Properties predicted by machine learning for materials that may not exist (not calculations)

Within ML-r2SCAN+rVV10 with HSE06 band edges, a calcium monophosphide (10-10) (P-62m)/titanium trisulfide (10-1) (P2_1/m) heterostructure is found to have a hole barrier from CaP into TiS3 of 0.30 eV.